Approximate values from a learned model for real and hypothetical materials:

We ran an ML model of the study of a defect (r²SCAN, against HSE06's band edges) on the point defect H_{i} in Ag2AlBSe4 [I-4, tetragonal] (remark: further charges may be stable) and found that its formation energy of the defect with the Fermi level at mid-gap, under growth conditions that favour it is 1.61 eV. When the point defect Sb_{Cu} in CuSb31O48 [P1, triclinic] (Δμ at the growth limit of lowest defect ΔHf) is calculated with ML-r²SCAN with HSE06 band edges (remark: further charges may be stable), the formation energy with the Fermi level at midgap is 0.82 eV. When the point defect V_{B} in GdMgB3O7 [I-42m, tetragonal] (Δμ at the growth limit of lowest defect ΔHf) is calculated with ML-r²SCAN with HSE06 band edges (remark: further charges may be stable), the formation energy with the Fermi level at midgap is 1.54 eV. We ran ML-r²SCAN+rVV10 with HSE06 band edges on interstitial H in Sc2Te3 [Fddd] (in the growth that favours it most) (remark: further charges may be stable) and found that its formation energy with the Fermi level at midgap is 1.75 eV. When Sn vacancy in Tb3HSnS7 [P63] (in the growth that favours it most) is calculated with ML-r²SCAN with HSE06 band edges (remark: further charges may be stable), the formation energy with the Fermi level at midgap is 2.45 eV. We ran ML-r²SCAN with HSE06 band edges on the point defect Mg_{La} in Ba3La2Sb4 [P21/m, monoclinic] (Δμ at the growth limit of lowest defect ΔHf) (remark: further charges may be stable) and found that its formation energy with the Fermi level at midgap is 0.99 eV. When the point defect Ge_{As} in MgIn2SnAs4 [I-42m, tetragonal] (Δμ at the growth limit of lowest defect ΔHf) is calculated with ML-r²SCAN+rVV10 with HSE06 band edges (remark: further charges may be stable), the formation energy with the Fermi level at midgap is 1.29 eV. When the point defect H_{i} in Cu2PSe3 [P21/c, monoclinic] (Δμ at the growth limit of lowest defect ΔHf) is calculated with ML-r²SCAN+rVV10 with HSE06 band edges (remark: further charges may be stable), the formation energy with the Fermi level at midgap is 1.38 eV.